Within ML-r2SCAN+rVV10, hexagonal indium nitride (10-10)/hexagonal calcium monophosphide (10-10) (remark: this method failed a lab check) is found to have a work of separation of 1.78 J/m².